Learned estimates of DFT results (not calculations):

ML-r2SCAN+rVV10 with HSE06 band edges run on ZnBi2Te4 (space group #82), interstitial Bi (Bi_i), Δμ at the growth limit of lowest defect ΔHf (remark: further charges may be stable) finished: formation energy in the +1 charge state with the Fermi level at the valence band maximum = 0.80 eV
ML-r2SCAN+rVV10 with HSE06 band edges run on TlLaSe2 (space group #227), Se vacancy (V_Se), Δμ at the growth limit of lowest defect ΔHf (remark: further charges may be stable) finished: formation energy in the +1 charge state with the Fermi level at the valence band maximum = 1.70 eV
ML-r2SCAN+rVV10 with HSE06 band edges run on NbS3 (space group #11), substitutional N impurity at the S site (N_S), Δμ at the growth limit of lowest defect ΔHf (remark: further charges may be stable) finished: formation energy in the +1 charge state with the Fermi level at the valence band maximum = 1.64 eV
ML-r2SCAN with HSE06 band edges run on LiMg6InO8 (space group #225), In vacancy (V_In), Δμ at the growth limit of lowest defect ΔHf (remark: further charges may be stable) finished: formation energy in the +1 charge state with the Fermi level at the valence band maximum = 4.01 eV